ML-r2SCAN meta-GGA gives CuAsS (space group Pnma) (at 300 K) an off-diagonal contribution to lattice thermal conductivity in percent of 1.
ML-r2SCAN meta-GGA predicts that the (001) surface of BiTmMn2O5 (space group P4/mmm) has an isotropic part of the surface stress tensor (positive for tension) of 0.7 N/m.